Surrogate-model predictions

The complex formed by an Al-for-Hf substitution and a Co interstitial defect in monoclinic hafnium oxide in P21/c was studied in ML-predicted HSE06 (remark: shallow levels aren't counted), where its charge-state transition level (+1/0) referenced to the VBM equals 3.22 eV. The complex formed by a substitutional As dopant and a substitutional Cd dopant in diamond (carbon) was studied in ML-predicted HSE06, where its pair binding energy for neutral defects (> 0 is attractive) equals 4.73 eV. Within ML-HSE06, the complex formed by a Hf-for-B substitution and a Zr-for-B substitution in h-boron nitride is found to have a pair binding energy for (Hf_B-Zr_B)⁻¹ from Hf_B⁰ + Zr_B⁻¹ (> 0 is attractive) of 1.65 eV. Within surrogate HSE06, the complex formed by a Cd-for-In substitution and a F interstitial defect in bixbyite indium oxide in Ia-3 (remark: shallow levels aren't counted) is found to have a charge-state transition level (+1/0) referenced to the VBM of 0.3 eV. The complex formed by a Si-for-Zn substitution and a Te-for-O substitution in ZnO (zinc oxide) was studied in ML-HSE06, where its pair binding energy for Fermi energy at mid-gap (> 0 is attractive) equals -0.13 eV. The complex formed by a Nb-for-Si substitution and an O vacancy in alpha-quartz silica was studied in ML-predicted HSE06, where its pair binding energy for neutral defects (> 0 is attractive) equals 1.08 eV. The complex formed by a Fe-for-Hf substitution and a La-for-Hf substitution in ordered Hf0.5Zr0.5O2 in Pc (chemically ordered alloy) was studied in ML-HSE06, where its pair binding energy for Fermi energy at the conduction band edge (> 0 is attractive) equals -0.25 eV. C on O's site next to Na on Al's site in alpha-Al2O3 in R-3c was studied in ML-estimated HSE06 (remark: shallow levels aren't counted), where its charge-state transition level (-2/-3) referenced to the VBM equals 5.23 eV. Within estimated HSE06, Fe on Ga's site next to Sb on Ga's site in β-Ga2O3 in C2/m (remark: shallow levels aren't counted) is found to have a charge-state transition level (+2/+1) referenced to the VBM of 3.01 eV. Within surrogate HSE06, the complex formed by a Sc-for-Al substitution and a Te-for-N substitution in AlN (aluminum nitride) (remark: shallow levels aren't counted) is found to have a charge-state transition level (+1/0) referenced to the VBM of 4.94 eV. C interstitial migration in ZrO2 (zirconia) in P42/nmc (tetragonal, charge state +4) was studied in surrogate HSE06, where its migration barrier equals 1.36 eV. S interstitial migration in CaF2 (calcium fluoride) in Fm-3m (fluorite-type, charge state -2) was studied in estimated r2SCAN, where its migration barrier equals 1.59 eV.